Neural-network predictions for materials that may not exist:

At the ML-DFT-r2SCAN level, rhombohedral intermetallic Mn4Zn2Pt6Rh9 (R-3m) shows a K0 of 217 GPa. According to ML-DFT-r2SCAN, tetragonal intermetallic Co2ZnSn (I4/mmm) has a K0 of 135 GPa.